Approximate values from a learned model

Q: What does ML-r2SCAN meta-GGA give for orthorhombic CuLaGe2 (Cmcm, no. 63)?
A: The average interband dielectric loss factor ε″ over the 800–2500 nm band is 39.2.

Task: estimate the ML-r2SCAN shifted to the HSE06 gap result for tetragonal ZnSO4 (I-4, no. 82).
Answer: estimated energy difference ΔE (absorption onset minus band gap) 0.884 eV

Task: estimate the ML-r2SCAN meta-GGA result for tetragonal GaTaCo2Fe2Ti2 (P-4m2, no. 115).
Answer: second-order elastic constant C12 83 GPa

Task: estimate the ML-r2SCAN meta-GGA result for tetragonal NbBe4TaCa2C2 (I-4m2, no. 119).
Answer: estimated band gap with SOC 0.01 eV

Task: estimate the ML-PBEsol+U result for tetragonal CoNiTeO6 (P42nm, no. 102).
Answer: effective d_33 along the optimum direction 1.0 pC/N

Q: What does ML-r2SCAN+rVV10 give for NiTiTe3 (P63mc)?
A: The DOS at E_F with SOC is 0.467 per eV per atom.

Q: What does ML-r2SCAN+rVV10 with HSE06 band edges give for Cu2CdGeTe4(110) [I-42m]/MoS2(0001) [P63/mmc]?
A: The band offset CBM(Cu2CdGeTe4) − CBM(MoS2) is -0.20 eV.

Task: estimate the ML-r2SCAN meta-GGA result for trigonal CoZr4C2 (P3221, no. 154).
Answer: (ρλ)_max (worst transport axis) 53 ×10⁻¹⁶ Ω m²

Task: estimate the ML-r2SCAN meta-GGA result for Hf6CoAl (Pm-3).
Answer: spin-orbit-corrected formation energy per atom -0.10 eV/atom

Q: What does ML-r2SCAN meta-GGA give for tetragonal PtNi2Sc2 (P4/mbm, no. 127)?
A: The wavelength of the dip in reflectivity is 487 nm.

Task: estimate the ML-r2SCAN+rVV10 result for triclinic C20H18F8I2N4O2 (P-1, no. 2).
Answer: Young's modulus E 13.8 GPa

Q: What does ML-r2SCAN meta-GGA give for rhombohedral SrRhB2O6 (R-3, no. 148)?
A: The estimated volume deformation potential of the band gap a_V is 0.48 eV.